{"formula": "OZn3(1 1 1) surface", "sg": "No. 221", "xc": "ML-RPBE", "adsorption energy of O by RPBE [eV]": 0.64}
{"formula": "SrAu2Al3 intermetallic", "sg": "No. 191", "case": "(10-10) facet", "xc": "ML-r²SCAN", "adsorption energy of H by r2SCAN [eV]": -0.51}
{"formula": "ZnZrF6", "sg": "Pnma", "case": "(011) surface", "xc": "ML-RPBE", "adsorption energy of N by RPBE [eV]": 3.26}
{"formula": "niobium rhodium nitride (Nb3RhN)", "sg": "No. 63", "case": "(0 1 0) facet", "xc": "ML-RPBE", "adsorption energy of O by RPBE [eV]": -1.99}
{"formula": "HfCoNi4 intermetallic", "sg": "No. 216", "case": "(1 1 0) facet", "xc": "an ML model of the study of adsorption in HSE06+D4 (starting from r²SCAN's structures)", "adsorption energy of OH by HSE06+D4 [eV]": -1.69}
{"formula": "Ni5P3", "sg": "C2/c", "case": "(30-1) surface", "xc": "ML-RPBE", "adsorption energy of S by RPBE [eV]": -0.68}
{"formula": "LiSc3O5", "sg": "C2/m", "case": "(100) surface", "xc": "ML-r²SCAN", "adsorption energy of F by r2SCAN [eV]": 0.82}
{"formula": "hafnium iron germanide (Hf2FeGe2)", "sg": "No. 12", "case": "(0 0 1) facet", "xc": "ML-RPBE", "adsorption energy of N by RPBE [eV]": -1.08}
{"formula": "thulium sulfide (Tm10S19)", "sg": "No. 86", "case": "(1 0 0) facet", "xc": "an ML model of the study of adsorption in HSE06+D4 (starting from r²SCAN+rVV10's structures)", "adsorption energy of S by HSE06+D4 [eV]": -0.30}
{"formula": "Y2Hf3CN4(10-14) surface", "sg": "No. 166", "xc": "an ML model of the study of adsorption in HSE06+D4 (starting from r²SCAN's structures)", "adsorption energy of S by HSE06+D4 [eV]": -1.81}
{"formula": "lanthanum zirconium nitride (La3ZrN4)", "sg": "No. 12", "case": "(0 0 1) facet", "xc": "ML-r²SCAN", "adsorption energy of H by r2SCAN [eV]": -0.82}
{"formula": "Mg5Ir6Si", "sg": "Immm", "case": "(100) surface", "xc": "an ML model of the study of adsorption in HSE06 (starting from r²SCAN's structures)", "adsorption energy of S by HSE06 [eV]": -2.51}
{"formula": "ruthenium tungsten selenide (RuW2Se4)", "sg": "No. 2", "case": "(1 0 0) facet", "xc": "ML-RPBE", "adsorption energy of H by RPBE [eV]": 0.45}
{"formula": "InSb2Te(0001) surface", "sg": "No. 164", "xc": "ML-r²SCAN", "adsorption energy of O by r2SCAN [eV]": 1.89}
{"formula": "LuNiSn", "sg": "Pnma", "case": "(101) surface", "xc": "ML-RPBE", "adsorption energy of N by RPBE [eV]": -0.81}
{"formula": "gallium molybdenum oxide (Ga2Mo3O12)", "sg": "No. 60", "case": "(1 0 0) facet", "xc": "ML-r²SCAN", "adsorption energy of N by r2SCAN [eV]": 2.92}
{"formula": "indium vanadium selenide (In2VSe)", "sg": "No. 194", "case": "(10-10) facet", "xc": "ML-RPBE", "adsorption energy of N by RPBE [eV]": 0.08}
{"formula": "Bi3SiS2(1 0 3) surface", "sg": "No. 71", "xc": "ML-RPBE", "adsorption energy of N by RPBE [eV]": 0.27}
{"formula": "CaNiCuSn2 intermetallic", "sg": "No. 129", "case": "(1 1 2) facet", "xc": "an ML model of the study of adsorption in HSE06+D4 (starting from r²SCAN's structures)", "adsorption energy of O by HSE06+D4 [eV]": -0.31}
{"formula": "AgGa3 intermetallic", "sg": "No. 166", "case": "(0001) facet", "xc": "ML-RPBE", "adsorption energy of N by RPBE [eV]": 1.14}
{"formula": "ordered Hg0.5Zn0.5Se(1 1 0) surface", "sg": "No. 15", "xc": "an ML model of the study of adsorption in HSE06 (starting from r²SCAN's structures)", "adsorption energy of NH by HSE06 [eV]": 1.88}
{"formula": "MgZnSn2HgP5(1 1 0) surface", "sg": "No. 117", "xc": "ML-RPBE", "adsorption energy of OH by RPBE [eV]": -0.40}
{"formula": "TbErAlGaSn", "sg": "Immm", "case": "(011) surface", "xc": "ML-RPBE", "adsorption energy of N by RPBE [eV]": -0.98}
{"formula": "YCo2Zn3 intermetallic", "sg": "No. 191", "case": "(10-10) facet", "xc": "an ML model of the study of adsorption in HSE06 (starting from r²SCAN's structures)", "adsorption energy of H2O by HSE06 [eV]": -0.77}
{"formula": "Ag4Ge2Te5", "sg": "R-3m", "case": "(0001) surface", "xc": "ML-r²SCAN", "adsorption energy of H2O by r2SCAN [eV]": -0.28}
{"formula": "Sc2TiIr3Pt6Au3(1 1 0) surface", "sg": "No. 35", "xc": "ML-RPBE", "adsorption energy of OH by RPBE [eV]": -0.40}
{"formula": "Zr3CO4(1 0 -1) surface", "sg": "No. 11", "xc": "ML-RPBE", "adsorption energy of S by RPBE [eV]": -0.96}
{"formula": "Hf4MgN5", "sg": "I4/m", "case": "(103) surface", "xc": "ML-RPBE", "adsorption energy of O by RPBE [eV]": -1.16}
{"formula": "nickel hafnium oxide (NiHfO3)", "sg": "No. 73", "case": "(1 1 1) facet", "xc": "ML-RPBE", "adsorption energy of CO by RPBE [eV]": -0.60}
{"formula": "lithium sulfide (Li3S2)", "sg": "No. 11", "case": "(0 0 1) facet", "xc": "an ML model of the study of adsorption in HSE06 (starting from r²SCAN's structures)", "adsorption energy of OH by HSE06 [eV]": 1.07}
{"formula": "barium chromium oxide (BaCr2O4)", "sg": "No. 62", "case": "(1 0 0) facet", "xc": "an ML model of the study of adsorption in HSE06 (starting from r²SCAN's structures)", "adsorption energy of N by HSE06 [eV]": 1.29}
{"formula": "CuScSnTe3", "sg": "P21/m", "case": "(10-2) surface", "xc": "an ML model of the study of adsorption in HSE06 (starting from r²SCAN's structures)", "adsorption energy of O by HSE06 [eV]": 0.68}